To the reader: each result here is what a machine-learned model estimates the named functional would give, not a calculation or measurement. Some random noise has been added.

Q: What is the surrogate r2SCAN meta-GGA segregation energy for interstitial silver where ZrB12 meets Si(110) (remark: an idealized interface)? A: -0.9 eV.
Within surrogate r2SCAN+rVV10, the relaxed separation work for the Ta(110)/LiYF4(101) stack with carbon at a coverage of 0.83 ML between the layers (remark: this method failed a lab check: a work of adhesion's change between two substrates) comes to about 0.8 J m-2.
With surrogate r2SCAN meta-GGA, the segregation energy per atom (most stable interface position minus a position inside the semiconductor) for the sulfur-on-Si substitution at the interface between Zn and Si(111) (remark: an idealized interface) is -2.2 eV.
In the surrogate HSE06 hybrid DFT description of the Pd–Sc complex (Pd_Si–Sc_Ge) in zinc-blende Si0.5Ge0.5 (ordered alloy), the pairing energy for neutral pair from neutral constituents (positive means attraction) is 2.2 eV.
